Predictions of a model fitted to DFT for possibly hypothetical materials:

Yb2Pr3N5 [Ama2] by ML-r2SCAN+rVV10 → interband imaginary permittivity ε″ at 3 eV 4.88
TaFe<sub>2</sub>Sb<sub>2</sub>Pt [Cm] by ML-r2SCAN+rVV10 → interband imaginary permittivity ε″ at 3 eV 17.7
Al<sub>5</sub>CoY [P4/mmm] by ML-r2SCAN → interband imaginary permittivity ε″ at 3 eV 19.1
RhGa<sub>2</sub>Sc<sub>4</sub>Mg<sub>5</sub>Ca<sub>2</sub> [P4/mmm] by ML-r2SCAN → interband imaginary permittivity ε″ at 3 eV 8.9
Ta2Ni7 [C2/m] by ML-r2SCAN → interband imaginary permittivity ε″ at 3 eV 19.7
CoCuP<sub>6</sub> [P4/mmm] by ML-r2SCAN → interband imaginary permittivity ε″ at 3 eV 17.6
Sn<sub>2</sub>In<sub>3</sub>RhSc<sub>3</sub> [P-62m] by ML-r2SCAN → interband imaginary permittivity ε″ at 3 eV 21.0
NbSc<sub>2</sub>HfN [P4/mmm] by ML-r2SCAN → interband imaginary permittivity ε″ at 3 eV 13.2
NiPtPd<sub>2</sub> [Imm2] by ML-r2SCAN → interband imaginary permittivity ε″ at 3 eV 11.3
Au<sub>3</sub>Pd<sub>2</sub>Y [P6<sub>3</sub>/mmc] by ML-r2SCAN → interband imaginary permittivity ε″ at 3 eV 11.4
CePt<sub>4</sub>Mg<sub>5</sub> [P4/mmm] by ML-r2SCAN → interband imaginary permittivity ε″ at 3 eV 8.4
Al<sub>4</sub>Sr<sub>2</sub>As<sub>2</sub>P [I-4m2] by ML-r2SCAN → interband imaginary permittivity ε″ at 3 eV 12.4
TaScYO<sub>6</sub> [P312] by ML-r2SCAN → interband imaginary permittivity ε″ at 3 eV 0.235
Al<sub>3</sub>Ni<sub>2</sub>MnTi<sub>3</sub> [P-62m] by ML-r2SCAN → interband imaginary permittivity ε″ at 3 eV 20.1
PdZrHfMg [P4mm] by ML-r2SCAN → interband imaginary permittivity ε″ at 3 eV 12.3
AgCu<sub>3</sub>Sc<sub>8</sub>Ge<sub>8</sub> [Pmmm] by ML-r2SCAN → interband imaginary permittivity ε″ at 3 eV 14.6
TaTiNb [P4/nmm] by ML-r2SCAN → interband imaginary permittivity ε″ at 3 eV 16.3
Sr2FePtN [P4/mmm] by ML-r2SCAN → interband imaginary permittivity ε″ at 3 eV 9.7
Bi<sub>4</sub>As<sub>3</sub>Se [Pm] by ML-r2SCAN+rVV10 → interband imaginary permittivity ε″ at 3 eV 12.8
Pd8Al2Te [C2/m] by ML-r2SCAN → interband imaginary permittivity ε″ at 3 eV 10.4
ZnRhTa [P4/nmm] by ML-r2SCAN → interband imaginary permittivity ε″ at 3 eV 20.3
TaV<sub>4</sub>Sb [P4/mcc] by ML-r2SCAN → interband imaginary permittivity ε″ at 3 eV 21.0
In<sub>2</sub>Co<sub>3</sub>Se<sub>2</sub> [R-3m] by ML-r2SCAN → interband imaginary permittivity ε″ at 3 eV 12.8
Mg<sub>3</sub>Y<sub>2</sub>Ce [P4/mmm] by ML-r2SCAN → interband imaginary permittivity ε″ at 3 eV 9.5
PbPt<sub>3</sub> [Pm-3m] by ML-r2SCAN → interband imaginary permittivity ε″ at 3 eV 20.2
Ca2Ag3ZnAl4 [P-4m2] by ML-r2SCAN → interband imaginary permittivity ε″ at 3 eV 8.1
In<sub>4</sub>Ag<sub>2</sub>YCa [R-3m] by ML-r2SCAN → interband imaginary permittivity ε″ at 3 eV 11.6
Ga<sub>2</sub>ZnRh<sub>4</sub>Y [P4/mmm] by ML-r2SCAN → interband imaginary permittivity ε″ at 3 eV 14.6
In<sub>2</sub>Rh<sub>2</sub>La [P4/nmm] by ML-r2SCAN → interband imaginary permittivity ε″ at 3 eV 10.0
Zr7Ta4NiAgBi2 [P-6m2] by ML-r2SCAN → interband imaginary permittivity ε″ at 3 eV 16.2
Sn<sub>3</sub>Zn<sub>6</sub>Ca<sub>2</sub> [P-62m] by ML-r2SCAN → interband imaginary permittivity ε″ at 3 eV 23.3
Al<sub>2</sub>CuMg<sub>2</sub> [C2/m] by ML-r2SCAN → interband imaginary permittivity ε″ at 3 eV 10.5